Task: estimate the ML-r²SCAN+rVV10 result for C8H8O14P2Sn4 [P2_1/c, no. 14].
Answer: electron band mass 4.8 m_e

Task: estimate the ML-r²SCAN+U result for Ta2TcSbO8 [Pnc2, no. 30].
Answer: electron band mass 2.07 m_e

Task: estimate the ML-r²SCAN result for Cs2ThSb6O18 [P2_1/c, no. 14].
Answer: electron band mass 0.43 m_e

Task: estimate the ML-r²SCAN+U result for Cr2CeTlO8 [C2/m, no. 12].
Answer: electron band mass 2.33 m_e

Task: estimate the ML-r²SCAN result for BaZrP2O8 [P-3, no. 147].
Answer: electron band mass 2.65 m_e

Q: What does ML-r²SCAN give for Ca3Mn2O7 [Cmc21]?
A: The electron band mass is 0.62 m_e.

Q: What does ML-r²SCAN+rVV10 give for Bi7Nd12Na15O36 [P-1, no. 2]?
A: The electron band mass is 1.39 m_e.

Task: estimate the ML-r²SCAN+rVV10 result for PbSn2Cl6 [P21/c].
Answer: electron band mass 1.03 m_e

Task: estimate the ML-r²SCAN result for Mg3Cs2Te4 [Ibam, no. 72].
Answer: electron band mass 0.37 m_e

Q: What does ML-r²SCAN give for Sr3P6O6N8 [P-3, no. 147]?
A: The electron band mass is 0.83 m_e.

Task: estimate the ML-r²SCAN+rVV10 result for PtCs2Br6 [Fm-3m, no. 225].
Answer: electron band mass 0.61 m_e

Q: What does ML-r²SCAN give for VCu4As7Pd4O28 [C2/c, no. 15]?
A: The electron band mass is 8.9 m_e.

Task: estimate the ML-r²SCAN+U+rVV10 result for MgVCl4 [R3m].
Answer: electron band mass 5.8 m_e

Q: What does ML-r²SCAN+rVV10 give for Rb2InBr3 [C2/c]?
A: The electron band mass is 0.80 m_e.

Task: estimate the ML-r²SCAN+rVV10 result for TiZrS4 [P2/m, no. 10].
Answer: electron band mass 0.67 m_e

Task: estimate the ML-r²SCAN+U result for Mn3NbAs4S16 [P1, no. 1].
Answer: electron band mass 1.93 m_e

Q: What does ML-r²SCAN+rVV10 give for MoTcCs4Br10F2 [I4mm, no. 107]?
A: The electron band mass is 20.2 m_e.

Q: What does ML-r²SCAN give for ZnBa2Te3O12 [R-3m, no. 166]?
A: The electron band mass is 0.39 m_e.

Task: estimate the ML-r²SCAN+rVV10, over all directions result for In2S5 [P21/c].
Answer: electron band mass 0.39 m_e

Q: What does ML-r²SCAN give for CrAlGa2S6 [C2, no. 5]?
A: The electron band mass is 3.0 m_e.

Task: estimate the ML-r²SCAN result for SrNi2O3 [Pmmn, no. 59].
Answer: electron band mass 2.32 m_e

Q: What does ML-r²SCAN give for CuMgRa2P2H2 [P2_1/c, no. 14]?
A: The electron band mass is 0.81 m_e.

Task: estimate the ML-r²SCAN result for CaPbSrO2Br2 [Cm, no. 8].
Answer: electron band mass 0.85 m_e

Task: estimate the ML-r²SCAN result for CdCa3Li4Rb4O8 [P1, no. 1].
Answer: electron band mass 0.50 m_e

Q: What does ML-r²SCAN+rVV10 give for C12H19Cl3Fe2O [P1, no. 1]?
A: The electron band mass is 21.2 m_e.

Q: What does ML-r²SCAN+rVV10 give for HfBaGe2O7 [C2, no. 5]?
A: The electron band mass is 0.46 m_e.

Task: estimate the ML-r²SCAN+rVV10 result for CdAg2Si2P4 [P2_1, no. 4].
Answer: electron band mass 0.31 m_e

Q: What does ML-r²SCAN+rVV10 give for C8H30N4O12P4 [P-1, no. 2]?
A: The electron band mass is 0.92 m_e.

Task: estimate the ML-r²SCAN result for MoCaO4 [F-43m, no. 216].
Answer: electron band mass 2.17 m_e

Task: estimate the ML-HSE06 with spin-orbit coupling where it matters, over all directions result for KAlP2S7 [C2].
Answer: electron band mass 1.14 m_e

Task: estimate the ML-r²SCAN result for VCr3GaS8 [R3m, no. 160].
Answer: electron band mass 2.72 m_e

Q: What does ML-r²SCAN+rVV10 give for NpNbI3Br7 [C2/m]?
A: The electron band mass is 4.7 m_e.